Surrogate-model predictions

wurtzite AlN, Na_Al-Te_N complex by ML-HSE06 => binding energy when E_F lies at mid-gap 1.74 eV
HfZrO4 in Pc, W-on-Zr substitution and C substituting for O side by side, an ordered alloy by surrogate HSE06 => energy gain upon C_O(-2) + W_Zr(-3) → C_O–W_Zr(-5) -0.25 eV
monoclinic HfO2, Se on the O sublattice next to In on the Hf sublattice by ML-estimated HSE06 => binding energy (positive if they attract) (In_Hf(-1) + Se_O(0) → In_Hf–Se_O(-1)) 0.56 eV
low quartz (SiO2), carbon at an oxygen site next to interstitial oxygen by surrogate HSE06 => energy lowering upon pairing, C_O(0) + O_i(-1) → C_O–O_i(-1) 3.53 eV
β-Si3N4 in P63/m, first-neighbour pair formed by substitutional Hf on the Si site and Lu substituting for Si by ML-predicted HSE06 => binding energy (positive if they attract) (between neutral defects) 0.22 eV
4H-SiC, Bi on Si's site next to a vacancy of Si by estimated HSE06 => binding energy with the Fermi level at mid-gap 1.19 eV
crystalline InGaZnO4, with Ga and Zn ordered in rows, Hf on Zn's site next to Sn on In's site by ML-estimated HSE06 => charge-conserving binding energy for Hf_Zn(+2) + Sn_In(+1) → Hf_Zn–Sn_In(+3) -0.5 eV
zinc-blende AlAs, Ba occupying one Al site and a vacant As site on neighbouring sites by ML-predicted HSE06 => Fermi-level-dependent binding energy at the conduction band's bottom 1.22 eV
wurtzite GaN, nearest-neighbour pair of Y on the Ga sublattice and one Hf atom in place of a host Ga atom by ML-estimated HSE06 => binding energy for Hf_Ga(+1) + Y_Ga(0) → Hf_Ga–Y_Ga(+1) 0.07 eV
Si-I, single Lu atom replacing Si and the S-on-Si substitution side by side by ML-HSE06 => pair binding energy at total charge 0 1.64 eV
bixbyite In2O3, F_i defect directly beside Mn at an interstitial site by estimated HSE06 => binding energy (positive if they attract) (Fermi level at the host's own trapped hole's level) 0.34 eV
rutile TiO2 in P42/mnm, S_O-Cl_i complex by estimated HSE06 => binding energy (attraction positive) for S_O(0) + Cl_i(+1) → S_O–Cl_i(+1) 0.32 eV